Rough figures, taken from calculations and perturbed at random.

Approximate r2SCAN impurity energy at the interface relative to the Si interior for C in place of Ge or Si at the interface of Si0.75Ge0.25 on Si(110) (0.6×10¹⁴ per cm²) (remark: the alloy is an ordered stand-in): -0.08 eV.
For reference, the approximate r2SCAN+rVV10 W_sep for Cr3C2(001) deposited on AlSb(100) (remark: this method failed a lab check: work of separation) is 2.27 J m-2.
[approximate HSE06] The pair binding energy (positive = bound) for neutral pair from neutral constituents for the Li-vacancy pair (Li(Al)–V(N)) in wurtzite AlN (P63mc) is 5.87 eV.
Approximate HSE06 pair binding energy (positive = bound) for neutral pair from neutral constituents for Si on In's site next to Si on In's site in bixbyite In2O3 (Ia-3): about 0.22 eV.
The entry for the junction between InAlAs (In fraction 0.4375) and GaAsSb (Sb fraction 0.75) grown on In0.4375Al0.5625As(001) records the approximate HSE06 with spin–orbit coupling valence band offset of In0.4375Al0.5625As with respect to GaAs0.25Sb0.75 as -1.01 eV.
Note that the approximate HSE06 with spin–orbit coupling valence band offset of Hg0.1875Zn0.8125Te with respect to ZnTe for Hg0.1875Zn0.8125Te/ZnTe on ZnTe(001) is 0.18 eV.
In the approximate r2SCAN+rVV10 description of Cr2AlC(0001) deposited on La4Ti3O12(0001) (remark: this method failed a lab check: work of separation), the W_sep is about 2.40 J m-2.
